Estimated by a model fitted to DFT

Q: What does estimated HSE06 give for a complex of B at a Ca site and Sc at a Ca site in fluorite CaF2 (remark: shallow levels aren't counted)?
A: The energy of the 0/-1 transition above the valence band top is 7.99 eV.

Task: estimate the ML-predicted HSE06 result for Pd on interstitial sites in charge state 0 in WSe2 (bulk 2H).
Answer: migration enthalpy 1.02 eV

Q: What does surrogate HSE06 give for a single Br atom replacing O immediately neighbouring H at an interstitial site in HfO2 [Pca21]?
A: The pair binding energy at total charge -2 is 0.52 eV.

Q: What does ML-predicted HSE06 give for Ca on Zr's site next to O on Hf's site in HfZrO4 [Pc] (an ordered alloy) (remark: shallow levels aren't counted)?
A: The -6/-7 thermodynamic level (from VBM) is 5.52 eV.

Task: estimate the ML-predicted HSE06 result for P on N's site next to Zn on Si's site in Si2N2O [Cmc21].
Answer: defect-pair binding energy for P_N(0) + Zn_Si(-1) → P_N–Zn_Si(-1) 1.57 eV

Q: What does surrogate HSE06 give for Ta on interstitial sites with charge +1 in 4H-SiC?
A: The kinetic barrier to long-range diffusion is 2.24 eV.

Q: What does surrogate HSE06 give for diffusing Mo interstitials carrying total charge +1 in Al2O3 [R-3c] (corundum)?
A: The energy barrier for diffusion (excluding formation) is 2.76 eV.

Q: What does ML-HSE06 give for an extra Na atom between lattice sites and substitutional Se on the O site side by side in α-quartz SiO2 [P3221]?
A: The binding energy for E_F pinned at mid-gap is 0.03 eV.

Task: estimate the ML-predicted HSE06 result for N at an interstitial site adjacent to the Co_i defect in diamond cubic Si.
Answer: binding energy for Co_i(+1) + N_i(-1) → Co_i–N_i(0) 1.56 eV

Q: What does surrogate HSE06 give for a complex of a Ge_Ga substitution and substitutional Na on the Ga sublattice in beta-Ga2O3?
A: The energy lowering upon pairing, Ge_Ga(+1) + Na_Ga(-1) → Ge_Ga–Na_Ga(0) is 0.64 eV.

Q: What does ML-HSE06 give for In on the Ga site next to a missing Ga atom in wurtzite GaN (remark: shallow levels aren't counted)?
A: The E(+1/0) − E_VBM is 0.69 eV.

Q: What does ML-estimated HSE06 give for germanium substituting for boron next to antimony in place of one boron atom in cubic BN?
A: The charge-neutral pair binding energy is 1.01 eV.

Task: estimate the ML-estimated HSE06 result for the Ga_P-Sb_Ga complex in 3C-GaP.
Answer: binding energy (attraction positive) for Ga_P(-2) + Sb_Ga(0) → Ga_P–Sb_Ga(-2) 0.95 eV

Q: What does ML-HSE06 give for the Sn_Ge-W_Ge complex in α-quartz GeO2 [P3121] (remark: shallow levels aren't counted)?
A: The transition level above valence band (+2/+1) is 2.86 eV.

Q: What does ML-predicted HSE06 give for nitrogen at an oxygen site paired with an O_i interstitial in monoclinic ZrO2 [P21/c] (remark: shallow levels aren't counted)?
A: The location of ε(-1/-3) above the valence band edge is 2.89 eV.

Task: estimate the ML-predicted HSE06 result for a nearest-neighbor pair of a C_Zn substitution and carbon in place of one tellurium atom in zinc-blende ZnTe.
Answer: defect-pair binding energy for C_Te(-2) + C_Zn(+2) → C_Te–C_Zn(0) 1.88 eV